Formula, Space group, Theory, Young's modulus (Y) [GPa]
In2Ce5As4, I4/mmm, ML-r²SCAN, 88